Surrogate-model predictions

ML-HSE06 predicts that Ba on Hf's site next to a vacancy of Hf in monoclinic HfO2 in P21/c has a binding energy (positive if they attract) (Ba_Hf(-2) + v_Hf(-4) → Ba_Hf–v_Hf(-6)) of -0.52 eV.
surrogate HSE06 gives the Ge(C)–Cr(C) center in 3C-silicon carbide a binding energy (positive if they attract) (between neutral defects) of 0.01 eV.
ML-HSE06 predicts that the Si(Al)–Cu(La) center in rhombohedral LAO in R-3c, no. 167 has a binding energy (positive if they attract) (Cu_La(+1) + Si_Al(+1) → Cu_La–Si_Al(+2)) of 0.15 eV.
ML-predicted HSE06 predicts that the H(i)–Nb(Ga) center in gallium nitride has a binding energy (positive if they attract) (Nb_Ga(+1) + H_i(-1) → Nb_Ga–H_i(0)) of 1.46 eV.
ML-estimated HSE06 gives the Be(i)–Nb(Zr) center in baddeleyite (zirconium dioxide) a binding energy (positive if they attract) (Nb_Zr(0) + Be_i(+2) → Nb_Zr–Be_i(+2)) of 0.21 eV.
estimated HSE06 gives the N(i)–V(Si) center in alpha-quartz silica a binding energy (positive if they attract) (v_Si(0) + N_i(+1) → v_Si–N_i(+1)) of 4.17 eV.
estimated HSE06 gives the V(O)–Lu(Al) center in theta-aluminum oxide in C2/m, no. 12 a binding energy (positive if they attract) (Lu_Al(0) + v_O(-1) → Lu_Al–v_O(-1)) of 0.96 eV.
ML-HSE06 predicts that Ag on Zn's site next to Sc on Zn's site in wurtzite ZnO in P63mc has a binding energy (positive if they attract) (Fermi level at the valence band's top) of -0.12 eV.
ML-estimated HSE06 predicts that Ag on Si's site next to Zn on Si's site in Si2N2O in Cmc21 has a binding energy (positive if they attract) (Ag_Si(-3) + Zn_Si(-2) → Ag_Si–Zn_Si(-5)) of -2.34 eV.
ML-estimated HSE06 gives the Ta(Sn)–La(Sn) center in α-tin monoxide in P4/nmm, no. 129 a binding energy (positive if they attract) (La_Sn(-1) + Ta_Sn(+1) → La_Sn–Ta_Sn(0)) of 0.39 eV.
ML-HSE06 gives the Fe(i)–Al(Ge) center in hexagonal germania a binding energy (positive if they attract) (between neutral defects) of 3.51 eV.
surrogate HSE06 predicts that the Sr(Si)–Br(N) center in beta-silicon nitride in P6_3/m, no. 176 has a binding energy (positive if they attract) (Fermi level at the conduction band's bottom) of -0.1 eV.
ML-HSE06 gives the Li(i)–F(i) center in silicon a binding energy (positive if they attract) (F_i(+1) + Li_i(+1) → F_i–Li_i(+2)) of -0.14 eV.
ML-estimated HSE06 predicts that the H(i)–K(Ga) center in IGZO in P2/m, no. 10 (atomically ordered alloy) has a binding energy (positive if they attract) (K_Ga(+1) + H_i(+1) → K_Ga–H_i(+2)) of 0.38 eV.
ML-predicted HSE06 predicts that Y on Ga's site next to interstitial Fe in β-Ga2O3 in C2/m has a binding energy (positive if they attract) (Y_Ga(0) + Fe_i(0) → Y_Ga–Fe_i(0)) of 0.18 eV.
estimated HSE06 gives the Zr(Si)–Ag(Hf) center in hafnon (hafnium silicate) a binding energy (positive if they attract) (Ag_Hf(0) + Zr_Si(0) → Ag_Hf–Zr_Si(0)) of 0.66 eV.
ML-estimated HSE06 predicts that the Ge(i)–P(Ge) center in germanium has a binding energy (positive if they attract) (P_Ge(+1) + Ge_i(0) → P_Ge–Ge_i(+1)) of 0.66 eV.